Read every value below as a machine-learned estimate of what the stated method would give, not as a calculation or measurement. Some random noise has been added.

For the C_Ge substitutional defect at the interface of magnesium on germanium(001) (remark: an idealized interface), the interfacial segregation energy expected from ML-predicted r2SCAN is -0.94 eV.
Method: ML-predicted r2SCAN; property: dopant segregation energy; structure: oxygen at an interstitial site where TiAl2 meets silicon(111) (remark: an idealized interface); value: -0.41 eV.
Based on ML-predicted r2SCAN, the segregation energy (energy change on moving the dopant from inside the semiconductor to its most stable interface site) for one antimony atom in place of a host Si atom at the junction of pentatungsten trisilicide (W5Si3 type) and silicon(111) (remark: an idealized interface) is estimated at -0.76 eV.
The ML-predicted r2SCAN value of the interfacial segregation energy (energy at the preferred interface site, taking the semiconductor interior as zero) for the a-HfO2/silicon(001) heterointerface hosting an interstitial copper atom (remark: an idealized interface; a learned potential made the glass) is about 0.21 eV.
For indium occupying one Si site at the buried interface of PdIn-covered SiGe(001) (remark: an idealized interface), the ML-predicted r2SCAN best-site segregation energy (interface minus semiconductor interior) is -1.4 eV.
The ML-predicted r2SCAN result for the best-site segregation energy (interface minus semiconductor interior) of the Al_Si substitutional defect at the lanthanum disilicide/SiGe(001) interface (remark: an idealized interface) is -0.31 eV.
ML-predicted r2SCAN predicts the segregation energy (energy change on moving the dopant from inside the semiconductor to its most stable interface site) for the In_Si substitutional defect at the interface between Rh2Sn (relaxed from COD 1522864) and silicon(111) (remark: an idealized interface) to be about -1.3 eV.
This section concerns arsenic substituting for Si at the plane of contact between gold and silicon(110) (remark: an idealized interface), whose interface segregation energy (lowest-energy interface site minus semiconductor bulk site) in ML-predicted r2SCAN is -1.1 eV.
With exchange and correlation described by ML-predicted r2SCAN, the segregation energy per dopant atom for an interstitial tungsten atom sitting between the beryllium (hcp) film and the silicon(110) surface (remark: an idealized interface) is about -2.20 eV.
Within ML-predicted r2SCAN, the energy of segregation (dopant at the optimal interface site minus dopant in the semiconductor) for the sodium interstitial in the interfacial region of nickel disilicide/SiGe(110) (remark: an idealized interface) comes to -0.39 eV.
